Estimates for ideal, clean interfaces

Task: estimate the ML-r²SCAN+rVV10 result for Fd-3m Bi2Ru2O7(111) on Pm-3m TbMg(100).
Answer: work of separation W_sep 4.93 J m⁻²